Learned estimates of DFT results for possibly hypothetical materials (not first-principles results).

the GaAsSb (Sb fraction 0.375)/In$_{0.5}$Al$_{0.5}$As$_{0.875}$Sb$_{0.125}$ heterojunction, coherently strained to (110)-oriented ZnSe$_{0.5}$Te$_{0.5}$ was studied in ML-HSE06 with spin–orbit coupling (remark: this method failed a lab check), where its valence band step from the second layer to the first layer equals 0.39 eV.

Within ML-HSE06 with spin–orbit coupling, the AlGaSb (Al fraction 0.5)/AlAsSb (Sb fraction 0.9375) heterojunction, coherently strained to (001)-oriented In$_{0.525}$Ga$_{0.475}$P (remark: this method failed a lab check) is found to have a valence band step from the second layer to the first layer of 0.31 eV.

Within ML-HSE06 with spin–orbit coupling, the ZnSTe (Te fraction 0.625)/GaAs heterojunction, coherently strained to (001)-oriented InP (remark: this method failed a lab check) is found to have a valence band step from the second layer to the first layer of -0.45 eV.

the HgCdTe (Hg fraction 0.9375)/ZnMgTe (Zn fraction 0.875) heterojunction, coherently strained to (001)-oriented CdTe was studied in ML-HSE06 with spin–orbit coupling (remark: this method failed a lab check), where its valence band step from the second layer to the first layer equals 0.33 eV.

the In$_{0.3125}$Ga$_{0.6875}$As$_{0.125}$Sb$_{0.875}$/Zn$_{0.5}$Mg$_{0.5}$S$_{0.25}$Te$_{0.75}$ heterojunction, coherently strained to (110)-oriented GaSb was studied in ML-HSE06 with spin–orbit coupling (remark: this method failed a lab check), where its valence band step from the second layer to the first layer equals 1.29 eV.

the InGaAs (In fraction 0.9375)/Zn$_{0.75}$Mg$_{0.25}$S$_{0.125}$Te$_{0.875}$ heterojunction, coherently strained to (110)-oriented InAs was studied in ML-HSE06 with spin–orbit coupling (remark: this method failed a lab check), where its valence band step from the second layer to the first layer equals 0.35 eV.

Within ML-HSE06 with spin–orbit coupling, the AlPSb (Sb fraction 0.75)/Zn$_{0.1875}$Cd$_{0.8125}$S$_{0.6875}$Se$_{0.3125}$ heterojunction, coherently strained to (001)-oriented GaSb (remark: this method failed a lab check) is found to have a valence band step from the second layer to the first layer of 1.21 eV.

MgS0.4375Se0.4375Te0.125/InAs0.9375Sb0.0625 on GaSb(001) was studied in ML-HSE06 with spin–orbit coupling (remark: this method failed a lab check), where its valence band step from the second layer to the first layer equals -1.36 eV.

the In$_{0.25}$Ga$_{0.75}$As$_{0.75}$Sb$_{0.25}$/AlSb heterojunction, coherently strained to (001)-oriented InP was studied in ML-HSE06 with spin–orbit coupling (remark: this method failed a lab check), where its valence band step from the second layer to the first layer equals -0.15 eV.

the SiGe (Ge fraction 0.28125)/SiGe (Ge fraction 0.0625) heterojunction, coherently strained to (001)-oriented Si$_{0.5}$Ge$_{0.5}$ was studied in ML-HSE06 with spin–orbit coupling (remark: this method failed a lab check), where its valence band step from the second layer to the first layer equals 0.10 eV.

the In$_{0.3125}$Al$_{0.3125}$Ga$_{0.375}$Sb/GaSb heterojunction, coherently strained to (001)-oriented AlP$_{0.125}$Sb$_{0.875}$ was studied in ML-HSE06 with spin–orbit coupling (remark: this method failed a lab check), where its valence band step from the second layer to the first layer equals -0.02 eV.

Within ML-HSE06 with spin–orbit coupling, the Cd$_{0.25}$Mg$_{0.75}$S$_{0.5625}$Te$_{0.4375}$/ZnMgSe (Zn fraction 0.5625) heterojunction, coherently strained to (001)-oriented InP (remark: this method failed a lab check) is found to have a valence band step from the second layer to the first layer of 0.51 eV.

the Si/Zn$_{0.4375}$Mg$_{0.5625}$S$_{0.9375}$Te$_{0.0625}$ heterojunction, coherently strained to (001)-oriented InP was studied in ML-HSE06 with spin–orbit coupling (remark: this method failed a lab check), where its valence band step from the second layer to the first layer equals 1.30 eV.

the GaAsSb (Sb fraction 0.125)/AlGaAs (Al fraction 0.1875) heterojunction, coherently strained to (001)-oriented InP was studied in ML-HSE06 with spin–orbit coupling (remark: this method failed a lab check), where its valence band step from the second layer to the first layer equals 0.19 eV.

In0.875Al0.125P/In0.0625Ga0.9375As0.3125Sb0.6875 on InAs(001) was studied in ML-HSE06 with spin–orbit coupling (remark: this method failed a lab check), where its valence band step from the second layer to the first layer equals -0.78 eV.

Within ML-HSE06 with spin–orbit coupling, ZnTe/Al0.875Ga0.125As0.6875Sb0.3125 on GaSb(001) (remark: this method failed a lab check) is found to have a valence band step from the second layer to the first layer of -0.19 eV.

Within ML-HSE06 with spin–orbit coupling, the AlAsSb (Sb fraction 0.5)/In$_{0.75}$Al$_{0.25}$As$_{0.5}$P$_{0.5}$ heterojunction, coherently strained to (110)-oriented GaSb (remark: this method failed a lab check) is found to have a valence band step from the second layer to the first layer of 0.20 eV.

the AlGaAs (Al fraction 0.5)/ZnSSe (Se fraction 0.8125) heterojunction, coherently strained to (110)-oriented GaAs was studied in ML-HSE06 with spin–orbit coupling (remark: this method failed a lab check), where its valence band step from the second layer to the first layer equals 0.82 eV.

the GaAsSb (Sb fraction 0.9375)/In$_{0.125}$Ga$_{0.875}$P$_{0.625}$Sb$_{0.375}$ heterojunction, coherently strained to (001)-oriented InP was studied in ML-HSE06 with spin–orbit coupling (remark: this method failed a lab check), where its valence band step from the second layer to the first layer equals 0.50 eV.

the In$_{0.625}$Al$_{0.375}$As$_{0.875}$P$_{0.125}$/AlGaAs (Al fraction 0.125) heterojunction, coherently strained to (001)-oriented GaAs was studied in ML-HSE06 with spin–orbit coupling (remark: this method failed a lab check), where its valence band step from the second layer to the first layer equals 0.03 eV.

Within ML-HSE06 with spin–orbit coupling, the AlAs$_{0.3125}$P$_{0.5}$Sb$_{0.1875}$/InAlP (In fraction 0.3125) heterojunction, coherently strained to (001)-oriented InP (remark: this method failed a lab check) is found to have a valence band step from the second layer to the first layer of 0.31 eV.

the AlAsSb (Sb fraction 0.6875)/In$_{0.4375}$Al$_{0.125}$Ga$_{0.4375}$As heterojunction, coherently strained to (110)-oriented InP was studied in ML-HSE06 with spin–orbit coupling (remark: this method failed a lab check), where its valence band step from the second layer to the first layer equals 0.28 eV.

the In$_{0.0625}$Al$_{0.0625}$Ga$_{0.875}$P/In$_{0.5}$Al$_{0.1875}$Ga$_{0.3125}$P heterojunction, coherently strained to (001)-oriented Zn$_{0.8125}$Cd$_{0.1875}$Se was studied in ML-HSE06 with spin–orbit coupling (remark: this method failed a lab check), where its valence band step from the second layer to the first layer equals 0.26 eV.

GaAs/GaAs0.4375P0.5625 on InP(001) was studied in ML-HSE06 with spin–orbit coupling (remark: this method failed a lab check), where its valence band step from the second layer to the first layer equals 0.11 eV.

the GeSn (Sn fraction 0.03125)/AlPSb (Sb fraction 0.125) heterojunction, coherently strained to (001)-oriented ZnSe was studied in ML-HSE06 with spin–orbit coupling (remark: this method failed a lab check), where its valence band step from the second layer to the first layer equals 1.27 eV.

Within ML-HSE06 with spin–orbit coupling, In0.125Al0.875As0.875P0.125/InAs on InP(110) (remark: this method failed a lab check) is found to have a valence band step from the second layer to the first layer of -0.56 eV.

Within ML-HSE06 with spin–orbit coupling, the InGaP (In fraction 0.125)/AlGaAs (Al fraction 0.4375) heterojunction, coherently strained to (001)-oriented In$_{0.1875}$Ga$_{0.8125}$P (remark: this method failed a lab check) is found to have a valence band step from the second layer to the first layer of -0.35 eV.

Within ML-HSE06 with spin–orbit coupling, the InGaAs (In fraction 0.6875)/InAsSb (Sb fraction 0.0625) heterojunction, coherently strained to (001)-oriented InAs$_{0.9375}$Sb$_{0.0625}$ (remark: this method failed a lab check) is found to have a valence band step from the second layer to the first layer of 0.05 eV.

Within ML-HSE06 with spin–orbit coupling, In0.75Ga0.25As0.8125Sb0.1875/AlSb on GaSb(001) (remark: this method failed a lab check) is found to have a valence band step from the second layer to the first layer of 0.01 eV.

Within ML-HSE06 with spin–orbit coupling, the Hg$_{0.1875}$Zn$_{0.8125}$S$_{0.375}$Te$_{0.625}$/InAlAs (In fraction 0.1875) heterojunction, coherently strained to (110)-oriented In$_{0.6875}$Al$_{0.3125}$P (remark: this method failed a lab check) is found to have a valence band step from the second layer to the first layer of 0.27 eV.

the CdSe/AlSb heterojunction, coherently strained to (001)-oriented Zn$_{0.125}$Cd$_{0.875}$Se was studied in ML-HSE06 with spin–orbit coupling (remark: this method failed a lab check), where its valence band step from the second layer to the first layer equals -1.22 eV.

Within ML-HSE06 with spin–orbit coupling, In0.375Al0.125Ga0.5As0.8125P0.1875/In0.5625Al0.125Ga0.3125As on GaAs(001) (remark: this method failed a lab check) is found to have a valence band step from the second layer to the first layer of -0.15 eV.